Within ML-r2SCAN+rVV10 with HSE06 band edges, Sb2Te2Se (0001)/Bi2Te3 (0001) is found to have a VBM of the film relative to the substrate of 0.60 eV.

Within ML-r2SCAN+rVV10, the (111) face of silver indium iodide (AgInI4) (P2_1/c, no. 14) (from the bulk band edges) is found to have a valence band maximum below the vacuum level of 6.21 eV.

Within ML-r2SCAN with HSE06 band edges, Zn vacancy in Zn3Be2S5 (Cm) (in the growth that favours it most) (remark: further charges may be stable) is found to have a formation energy (E_F = E_g/2) of 0.31 eV.

Within ML-r2SCAN+rVV10, IrSe2O8 (P-1, no. 2) is found to have a heat of formation of -0.62 eV/atom.

Hf5InGe2C (Pm-3m) was studied in ML-r2SCAN meta-GGA, where its heat of formation equals -0.55 eV/atom.

Pb (111) on top of anatase-type TiO2 (001) was studied in ML-r2SCAN+rVV10 with HSE06 band edges, where its n-type Schottky barrier equals 0.08 eV.

Within ML-r2SCAN meta-GGA, a-B16Fe77Hf7 (remark: a learned potential made the glass; the modulus is about 15% above a fully relaxed glass's) is found to have a Young modulus of 156 GPa.

Within ML-r2SCAN+rVV10, the (100) face of potassium tin molybdenum sulfide (K2SnMoS4) (Fddd, no. 70) (from the bulk band edges) is found to have a valence band maximum below the vacuum level of 4.21 eV.

P on S's site in NaBiS2 (C2/c) (in the growth that favours it most) was studied in ML-r2SCAN+rVV10 with HSE06 band edges (remark: further charges may be stable), where its formation energy (E_F = E_g/2) equals 1.19 eV.

cesium tungsten telluride (Cs2W3Te4) (Pm-3m, no. 221) was studied in ML-r2SCAN meta-GGA, where its estimated electronic band gap equals 0.50 eV.

Within ML-HSE06 + spin-orbit coupling, the In0.375Ga0.625As0.4375P0.5625–ZnS0.3125Se0.5Te0.1875 heterointerface, (001) orientation, at the in-plane lattice constant of GaAs (remark: this method failed a lab check) is found to have a VBM of the first layer relative to the second layer of 0.46 eV.

LiSr2Ag (Amm2) was studied in ML-r2SCAN meta-GGA, where its bulk modulus B equals 19.1 GPa.

Within ML-r2SCAN meta-GGA, BaTa3Cd2N5 (Amm2) is found to have a resistivity ρ at 300 K of 33.6 μΩ cm.

Within ML-HSE06 on a learned potential's paths, Cd migration by the interstitial mechanism in CdSiP2 (I-42d) (charge: 2, path: the easiest) is found to have an activation energy for migration of 0.18 eV.

silver cadmium indium selenide (AgCd2InSe4) (I-42m, no. 121) was studied in ML-HSE06 + spin-orbit coupling, where its average electron effective mass equals 0.100 mₑ.

a (11-2)-oriented Sr5Ge2N6 surface (C2/c, no. 15) was studied in ML-r2SCAN+rVV10, where its valence band maximum below the vacuum level equals 2.69 eV.